* MnPd₂ in I4₁/amd, #141: ML-PBEsol electron-phonon resistivity at 300 K 12.7 μΩ·cm
* film of cubic HfN(100) on α-CaF₂(110), coincidence cell 2: ML-r2SCAN+rVV10 with HSE06 band edges (remark: this method failed a lab check) electron Schottky barrier 1.42 eV
* (112) HfAuRu surface in Imma, #74: ML-r2SCAN E_surf 1.78 J/m2
* NaCl-type LiI(111)/cubic La₂O₃(110): ML-r2SCAN+rVV10 (remark: this method failed a lab check) interfacial work of separation 0.87 J/m2